Learned estimates of DFT results for possibly hypothetical materials

When Si-Al-O-N glass (cation ratio Si:Al = 89:11, N/(N+O) = 0.27) is calculated with ML-HSE (remark: a learned potential made the glass), the estimated energy gap including band tails is 4.91 eV.

We ran ML-HSE on amorphous Ta61Sc20Sb19 oxynitride with 31% N (remark: a learned potential made the glass) and found that its estimated energy gap including band tails is 3.27 eV.